Properties predicted by machine learning for known or invented materials.

Crystal & Space group & Theory & Rms Fermi velocity [×10⁵ m/s] \\
\hline
tetragonal O$_{2}$CuSi$_{2}$ & #127 & ML-r2SCAN meta-GGA & 5.98 \\